InGaAs (In content 50%)/ZnSeTe (Te content 56.25%) heterostructure on In<sub>0.5</sub>Al<sub>0.5</sub>As(001) by ML-HSE06+SOC (remark: this method failed a lab check) → CBO (ZnSe<sub>0.4375</sub>Te<sub>0.5625</sub> − In<sub>0.5</sub>Ga<sub>0.5</sub>As) 0.94 eV
Ga<sub>3</sub>BAs<sub>4</sub> (#121) by ML-r²SCANh (remark: without LO-TO splitting) → maximum zone-center phonon frequency (no LO-TO splitting) 582 cm^-1
Ga2S3 (R-3c) by ML-r2SCAN → mean κ<sub>lat</sub> at 300 K with no phonon–isotope scattering (r2SCAN phonon BTE) 3.02 W/m·K
Cd12Zn3InNS15 (R3m), (10-11) surface by ML-r2SCAN → γ<sub>surf</sub> 0.57 J/m2